# Machine-learning estimates for possibly hypothetical materials (not first-principles results)

When the arsenic self-interstitial in CaZn2As2 (P-3m1) is calculated with ML-r²SCAN+rVV10 with HSE06 band edges (remark: further charges may be stable), the E(0/1-) - E_VBM is 0.42 eV. When a-Sr0.67Si0.33O1.33 is calculated with ML-HSE06 hybrid DFT (remark: a learned potential made the glass), the predicted Eg (with band tails) is 4.79 eV. When zinc-site nickel in Cd2Zn2TeS3 (C2) is calculated with an ML model of the study of a defect (r²SCAN+rVV10, against HSE06's band edges, with one trapped carrier's self-interaction removed) (remark: further charges may be stable), the defect formation energy (DFE) with EF at the center of the band gap, under defect-favoring growth conditions is 0.50 eV. When Ca2AlTe(10-14) surface (R-3m) is calculated with ML-r2SCAN meta-GGA, the work function is 3.14 eV.